Task: estimate the ML-DFT (r2SCAN) result for Sr3Ca3Sn6Au16 in I-4m2.
Answer: bulk modulus 76 GPa

Task: estimate the ML-DFT (r2SCAN) result for La₂Ca₂O₅ in Cmce.
Answer: bulk modulus 118 GPa